Ca3CdO5Sr (space group No. 8) by ML-DFT-r2SCAN → low-frequency dielectric constant 16.5
KNdTe2 (space group R-3m) by ML-r2SCAN and r2SCAN+rVV10 → low-frequency dielectric constant 12.4
ScInFeF5 (space group P-1) by ML-DFT-r2SCAN → low-frequency dielectric constant 14.4
AlF2O2Sc (space group No. 59) by ML-DFT-r2SCAN → low-frequency dielectric constant 10.6
LaP3S12SiSn3 (space group No. 1) by ML-DFT-r2SCAN → low-frequency dielectric constant 21.1
AgF12OsRb2ScZn (space group No. 42) by ML-DFT-r2SCAN → low-frequency dielectric constant 8.1
CrO6VW (space group No. 113) by ML-r2SCAN0 → low-frequency dielectric constant 26.2
Ag2AlGa3SSe5 (space group No. 36) by ML-DFT-r2SCAN → low-frequency dielectric constant 10.1
ErInS2 (space group No. 156) by ML-r2SCANh → low-frequency dielectric constant 30.7
Ga2O5Si (space group No. 15) by ML-r2SCANh → low-frequency dielectric constant 12.0
SrSi10Pb3O24 (space group C2/c) by ML-DFT-r2SCAN → low-frequency dielectric constant 9.5
Li3NbTe4 (space group No. 215) by ML-r2SCAN and r2SCAN+rVV10 → low-frequency dielectric constant 5.33
GeK2Se4Zn (space group No. 121) by ML-DFT-r2SCAN → low-frequency dielectric constant 8.5
B2BaGeO6 (space group No. 2) by ML-DFT-r2SCAN → low-frequency dielectric constant 9.6
BiCd2O6P (space group No. 36) by ML-r2SCANh → low-frequency dielectric constant 14.6
Cl3La3O7Si2 (space group No. 4) by ML-PBEsol+U → low-frequency dielectric constant 15.0
As2Te3Y2Zn (space group No. 92) by ML-DFT-r2SCAN → low-frequency dielectric constant 21.7
AgCl4Li2Rb (space group No. 137) by ML-DFT-r2SCAN → low-frequency dielectric constant 7.4
BaLaLiSe3 (space group Pnma) by ML-r2SCAN and r2SCAN+rVV10 → low-frequency dielectric constant 13.7
Sr3Hf2Pd2Cl4O11 (space group P2/c) by ML-r2SCAN and r2SCAN+rVV10 → low-frequency dielectric constant 12.5
Li3La2YF12 (space group P1) by ML-DFT-r2SCAN → low-frequency dielectric constant 10.5
Ge4Mg3S7Se3Zn3 (space group No. 2) by ML-DFT-r2SCAN → low-frequency dielectric constant 16.4
GaNbO6Sr2 (space group No. 87) by ML-r2SCAN+U and HSE06 → low-frequency dielectric constant 29.4
PbScO2F (space group P4mm) by ML-DFT-r2SCAN → low-frequency dielectric constant 25.5